ordered Ba0.4Sr0.6YAgS3 (Pm); ML-r²SCAN+rVV10; shear modulus: 31 GPa